Estimates, from a fitted model

For each compound: ML-estimated direct bandgap [eV]; ML-estimated T_m [kelvin]; ML-estimated coefficient of thermal conductivity [W/(m K)]; ML-estimated volume per atom [Å³]; ML-estimated dielectric constant
Cs2AgBiBr4.6I1.4 2.43 811 0.306 37.9 13
TaPrBa2O6 4.90 2586 1.81 15.84 40
CoSiSe3 1.24 1111 3.82 21.4 11
DyTlO3 2.54 1838 3.53 14.35 16
Nb2I4O19 3.28 735 2.98 14.89 13
Si3NiAs3 1.05 1070 5.4 18.47 20
La0.43Bi1.57S3 1.32 1251 0.64 25.3 64
Cu3Zr4CaS12 1.09 1449 1.47 20.4 23
Cs2AgBiI4.71Br1.29 2.07 792 0.283 41.8 13
GaI5 2.03 425 0.65 43.6 5.3
K2AgBiBr1.54Cl4.46 3.38 706 0.359 30.2 12
La6Cd8CuB6O27 3.27 1692 2.54 12.88 16
Cd3Se2Cl2 3.20 1012 0.87 25.9 11
KSe0.75S0.25 2.35 827 0.84 34.1 6.5
SnTm2S5 1.54 1592 1.39 20.4 20
MoLaN3 1.91 1853 7.6 12.87 40
Er2BiKS6 2.31 1393 0.96 24.7 21
AgCdHoTe3 1.41 1206 0.65 29.8 16
Al3As3Ir 1.31 1598 4.20 19.15 18
Ag0.7048Li0.1762Ho5.544Te7.575 1.06 1737 1.79 29.9 17
Cu2CdSiO4 1.90 1380 2.26 12.02 10
SbAsSiSe4 1.35 839 0.76 25.6 90
C2/m La1.25Bi0.75S3 1.77 1568 0.85 24.5 41
SrNa2GeSe4 2.60 1172 1.10 26.2 11
Ta0.33Hf0.67N0.5O1.5 3.03 2402 3.95 11.37 25
SrRb4O3 3.27 1089 1.38 24.3 12
In8CdZn9S22 1.95 1313 2.27 22.3 12
Ta4Li2O11 4.42 1843 3.73 11.37 30
YLiCl4 6.58 843 1.43 23.9 7.5
Si0.046Pb0.0473Ge0.8977Sn0.009 0.50 873 4.45 23.2 18
Gd0.36In1.64O3 3.68 2080 5.4 13.21 13
ReI4 0.84 686 1.00 36.9 6.8